ML-DFT (r2SCAN) gives the (010) surface plane of Ta$_2$Ru$_3$ (space group C2/m) a vacuum work function of 4.54 eV.